Machine-learning estimates, not calculations

Q: What does estimated r2SCAN+rVV10 give for Rh(110) with a CuAu(110) overlayer?
A: The ideal work of separation is 3.72 J/m².

Q: What does estimated r2SCAN+rVV10 give for Mo5Si3(110) with a TaGe2(10-10) overlayer?
A: The ideal work of separation is 3.54 J/m².